| Compound | Space group | System | Method | Remark | Result |
|---|---|---|---|---|---|
| orthorhombic Sc3MgO | Pmmm, no. 47 | (013) facet | ML-r2SCAN meta-GGA | - | γ_surf 1.26 J/m² |
| a-Si–Sb–Te (9 at.% Si, 7 at.% Sb and 84 at.% Te) | - | - | an ML model of a learned potential | - | mass density 5.50 g/cc |
| a-Ge–Te–Se (20 at.% Ge, 35 at.% Te and 45 at.% Se) | - | - | ML-r2SCAN meta-GGA | a learned potential made the glass | static dielectric constant 14.1 |
| rhombohedral In5BiSe | R-3m, no. 166 | (11-26) facet | ML-r2SCAN+rVV10 | - | γ_surf 0.46 J/m² |
| orthorhombic Y2CdSe4 | Pnma, no. 62 | (001) facet, from the bulk band edges | ML-HSE06 hybrid DFT | - | valence band maximum below the vacuum level 6.43 eV |
| a-AlTe (atomic ratio Al:Te = 10:90) | - | - | an ML model of a learned potential | - | mass density 5.55 g/cc |
| amorphous aluminum zirconium lanthanum oxide (Zr/(Al+Zr+La) = 0.39, La/(Al+Zr+La) = 0.14) | - | - | ML-r2SCAN+rVV10 | a learned potential made the glass | elastic modulus 128 GPa |
| tetragonal YMn2Ge2 | I4/mmm, no. 139 | - | ML-DFT (PBEsol) | - | ρ(300 K) 96 uOhm cm |
| orthorhombic C5P4 | Pnma, no. 62 | (100) facet, from the bulk band edges | ML-r2SCAN+rVV10 | - | valence band maximum below the vacuum level 6.20 eV |
| I-42d AgInS2(110) on Cmc21 Sr2Nb2O7(010) | - | - | ML-r2SCAN+rVV10 with HSE06 band edges | - | band offset VBM(AgInS2) − VBM(Sr2Nb2O7) 2.48 eV |
| crystalline Hf3VC4/amorphous ZrO2 interface | - | - | ML-r2SCAN meta-GGA | a learned potential made the glass | unrelaxed interfacial separation energy per unit area 2.13 J/m² |
| tetragonal Y2BiO2(001) on top of orthorhombic Ag2SiO3(010) | - | - | ML-r2SCAN+rVV10 | this method failed a lab check | interface separation energy 3.17 J/m² |